ML estimates for known or invented materials:

ML-r2SCAN with HSE06 band edges predicts that substitutional Ge on the Al site in AlGa₇O₁₂ [No. 2] (at the chemical potential limit most favorable to the defect) (remark: further charges may be stable) has a formation energy with Fermi level in mid gap of -0.69 eV.

an ML model of the study of a defect (r2SCAN, against HSE06's band edges) gives substitutional P on the S site in Be₂MgS₃ [No. 36] (remark: further charges may be stable) a defect's formation energy in mid-gap, under the growth that favours it of 0.84 eV.

ML-r2SCAN with HSE06 band edges predicts that an As-site vacancy in AsCaMgSbSr [No. 36] (at the chemical potential limit most favorable to the defect) (remark: further charges may be stable) has a formation energy with Fermi level in mid gap of 0.94 eV.

ML-r2SCAN+rVV10 with HSE06 band edges gives substitutional N on the S site in InS₃Sc [No. 36] (at the chemical potential limit most favorable to the defect) (remark: further charges may be stable) a formation energy with Fermi level in mid gap of 1.63 eV.

an ML model of the study of a defect (r2SCAN, against HSE06's band edges) gives H in an interstitial position in InO₆Y₃ [No. 148] (remark: further charges may be stable) a defect's formation energy in mid-gap, under the growth that favours it of 0.90 eV.

an ML model of the study of a defect (r2SCAN+rVV10, against HSE06's band edges) gives interstitial H in MgSc2Se4 [Fd-3m] (remark: further charges may be stable) a defect's formation energy in mid-gap, under the growth that favours it of 1.63 eV.

ML-r2SCAN+rVV10 with HSE06 band edges predicts that Rh on Cd's site in Cu2CdGeTeSe3 [Cm] (in the growth that favours it most) (remark: further charges may be stable) has a formation energy with Fermi level in mid gap of 1.61 eV.

an ML model of the study of a defect (r2SCAN, against HSE06's band edges) gives interstitial Ru in Na4PtTe4 [P-43m] (remark: further charges may be stable) a defect's formation energy in mid-gap, under the growth that favours it of 1.91 eV.